ML estimates for real and hypothetical materials.

1. BaSSe2V in Amm2, No. 38: ML-r2SCAN meta-GGA G 23 GPa
2. Be3NiO4 (beryllium nickel oxide) in P-43m, No. 215: ML-r2SCAN+U (remark: without LO-TO splitting) ω_max(Γ) 825 cm^-1